Estimated by a model fitted to DFT

Crystal, Theory, Remark, Work of separation [J/m²]
LaNi₂(111) on ScAl₃(111), ML-r2SCAN+rVV10, -, 2.2
NiSi(001) on TiGe₂(111), ML-r2SCAN+rVV10, -, 2.2
P6/mmm MgB2(0001) on P63/mmc V2AlC(0001), ML-r2SCAN+rVV10, -, 6.39
LuIr₂(110) on MnPd(110), ML-r2SCAN+rVV10, -, 3.83
Pd₂Si(0001) on Ge₂Sb₂Te₅(0001), ML-r2SCAN+rVV10, this method failed a lab check: work of separation, 1.04
interface between Cu(001) and Pt-terminated PtCoO₂(0001) (delafossite type), ML-r2SCAN+rVV10, "this method has passed no lab check, and failed one on pairs that react", 5.06
CrB(010) on TaN(11-20) [P-6m2], ML-r2SCAN+rVV10, -, 5.21
Fm-3m LaMg3(110) on Cmcm ScSi(001), ML-r2SCAN+rVV10, -, 1.79
WN(0001) on Ta₅Si₃(101), ML-r2SCAN+rVV10, -, 6.21
P-6m2 WC(10-10) on I-42m Cu2CdSnS4(001), ML-r2SCAN+rVV10, this method failed a lab check: work of separation, 1.14
Nb₃S₄(11-20) on Ca₂SnO₄(010), ML-r2SCAN+rVV10, this method failed a lab check: work of separation, 1.3
F-43m GaAs(100) on R-3m SrCN2(01-12), ML-r2SCAN+rVV10, -, 0.76